Machine-learning estimates, not calculations

With ML-predicted r2SCAN+rVV10, we obtain for the rhombohedral RhF3 (0001)/monoclinic Nb2O5 (100) interface a W_sep of 1.2 J/m2. Calculations on the tetragonal PaAs2 (001)/tetragonal AgAuF4 (100) interface with ML-predicted r2SCAN+rVV10 (remark: this method failed a lab check: work of separation) yield a W_sep of 2.9 J/m2. Calculations on the hexagonal AuSn (10-10)/tetragonal CuGaSe2 (101) interface with ML-predicted r2SCAN+rVV10 (remark: this method failed a lab check: work of separation) yield a W_sep of 0.8 J/m2. With ML-predicted r2SCAN+rVV10, we obtain for Li (110) on a SiC (10−10) (4H type) substrate (remark: this method failed its lab check) a W_sep of 2.9 J/m2. With ML-predicted r2SCAN+rVV10, we obtain for the tetragonal In (101)/cubic V3Sn (100) interface a W_sep of 2.2 J/m2. Calculations on the rhombohedral Bi4Se3 (0001)/cubic SrF2 (111) interface with ML-predicted r2SCAN+rVV10 (remark: this method failed a lab check: work of separation) yield a W_sep of 0.3 J/m2. With ML-predicted r2SCAN+rVV10, we obtain for the tetragonal Ta2Si (211)/hexagonal Ta2AlC (0001) interface a W_sep of 5.2 J/m2. With ML-predicted r2SCAN+rVV10, we obtain for the orthorhombic RuP2 (010)/trigonal Ba5Ta4O15 (0001) interface a W_sep of 0.4 J/m2.